Estimates, from a fitted model

# ML-estimated electrical resistivity [μΩ-cm]; ML-estimated Debye temperature θ_D [K]; ML-estimated volume modulus [GPa]; ML-estimated formation energy [eV/atom]; ML-estimated highest phonon frequency [cm⁻¹]
DyPtGa3 40.3 260 110 -0.79 239
tetragonal Ru(SiGe)2 (space group I4/mmm, tetragonal) 54 440 130 -0.23 413
CaMn2Ga2C 231 350 80 -0.34 533
YRu3B4 91 550 240 -0.52 701
TbNi2B2N 41.6 460 200 -0.78 974
YbAs6 165 220 53 -0.38 262
Nb2CoC2 54 560 270 -0.47 670
YGe2Au2 38.6 210 100 -0.51 242
HoMgAl 85 350 63 -0.36 292
TaSiSe 94 290 61 -0.74 430
HfY8Cu2Ge8 104 340 90 -0.88 260
YbMnSn2 121 220 56 -0.46 206
Fe5GeMn2 119 420 130 -0.12 324
Ba3PbP 271 150 30 -0.88 213
Pr11Pt4Tl9 96 180 66 -0.73 151
NdNi4Si2Pt 65 350 160 -0.68 373
hexagonal Er10IrZn0.7Cd2.3 (space group P63/mmc, hexagonal) 126 200 63 -0.37 169
La0.743Fe3.25Co0.75Sb12 172 300 90 -0.20 252
Tm6Mg23N 49.0 300 48 -0.16 338
Zr2MoS4 260 360 110 -1.52 393
NiErO 57 330 140 -2.06 443
PrNi4P12 157 530 140 -0.53 463
CaCu2As2 53 280 74 -0.58 221
BiP 133 180 44 -0.02 276